formula & method & remark & work of separation [J/m²] \\
\hline
cubic C(100)/tetragonal ThS$_2$(100) stack & ML-r2SCAN+rVV10 & this method failed a lab check & 1.79 \\
F-43m GaP(100) on R-3m TlErS2(0001) & ML-r2SCAN+rVV10 & this method failed a lab check & 0.44 \\
tetragonal Ba$_2$CaWO$_6$(112)/tetragonal K$_2$PdCl$_4$(201) stack & ML-r2SCAN+rVV10 & this method failed a lab check & 0.60 \\
Fm-3m KI(100) on I4/m Ga2Te5(121) & ML-r2SCAN+rVV10 & this method failed a lab check & 0.23 \\
orthorhombic Cu$_3$Sn(100)/rhombohedral Ba$_2$NF(0001) stack & ML-r2SCAN+rVV10 & this method failed a lab check & 0.80 \\
fluorite CaF$_2$(110)/cubic HfB$_{12}$(100) stack & ML-r2SCAN+rVV10 & this method failed a lab check & 1.05 \\
R-3c Ni3C(01-12) on Fm-3m Cs2ZrCl6(111) & ML-r2SCAN+rVV10 & this method failed a lab check & 0.63 \\
monoclinic Li$_3$TaO$_4$(001)/hexagonal Li$_3$P(0001) stack & ML-r2SCAN+rVV10 & this method failed a lab check & 0.95 \\
tetragonal TiAl$_3$(112)/orthorhombic Sb$_2$Se$_3$(100) stack & ML-r2SCAN+rVV10 & this method failed a lab check & 1.28 \\
tetragonal CuAlS$_2$(101)/fcc Cu(110) stack, fit 2 & ML-r2SCAN+rVV10 & this method failed a lab check & 1.54 \\
F-43m SiC(111)B on I41/amd TiO2(112) & ML-r2SCAN+rVV10 & this method failed a lab check & 2.36 \\
CaFe2O4-type SrIn$_2$O$_4$(001)/rhombohedral Zr$_3$N$_4$(0001) stack & ML-r2SCAN+rVV10 & this method failed a lab check & 1.59 \\